# Estimates from a network trained on simulations for known or invented materials (not first-principles results)

Crystal, Symmetry, Case, Theory, Remark, Result
Ca3TeS2, "P21/m, no. 11", -, ML-r²SCAN+rVV10, -, electron effective mass 0.46 electron masses
Cs2ZnPdF6, "Fm-3m, no. 225", -, ML-r2SCAN, without LO-TO splitting, highest zone-center phonon 471 cm⁻¹
Ta4Mn3V8C, "C2/m, no. 12", -, ML-r2SCAN, -, formation energy -0.17 eV per atom
CaWB4, "P63, no. 173", -, ML-PBEsol, -, bulk modulus 201 GPa
VTe5, "Cmcm, no. 63", "Te and V on each other's sites, charge: 0", ML-r²SCAN+rVV10, -, energy to exchange two nearby atoms 2.04 eV
Ra7La2Mn7Po7O45, "P2, no. 3", "neutral O vacancy defect, O-rich", ML-r2SCAN, -, formation energy 0.72 eV
ReSi on amorphous ZrO2 with 4.5 O/nm² between them, -, -, ML-r2SCAN, a learned potential made the glass, unrelaxed work of separation 3.16 J/m²
Nb3V3CuPbAu3, "P3121, no. 152", -, ML-r2SCAN, -, plasma frequency 2.10 eV
LiZr2(VO4)3, "R-3c, no. 167", -, ML-r2SCAN, -, bulk modulus 86 GPa
Ba2ZrS4(001) [I4/mmm]/Ge(100) [Fd-3m], -, -, ML-r²SCAN+rVV10, this method failed a lab check, work of separation 0.78 J/m²
indium, "I4/mmm, no. 139", dilute Sc solute, ML-r2SCAN, -, heat of solution from its element -0.90 eV
74SiO2–26TiO2 glass (mol%), -, -, ML-r2SCAN, a learned potential made the glass, static dielectric constant 5.65
monolayer PtS2 on Zn(0001), -, -, ML-r²SCAN+rVV10, -, unrelaxed work of separation 0.58 J/m²
LiCu3ZrSe4, "P-43m, no. 215", -, ML-r2SCAN, -, predicted band gap 1.90 eV
(131)-oriented Y2TlTh3 surface, "Cmmm, no. 65", -, ML-r2SCAN, -, work function 3.47 eV
Ta2Se/1L ZrS2, -, -, ML-r²SCAN+rVV10, -, unrelaxed work of separation 0.43 J/m²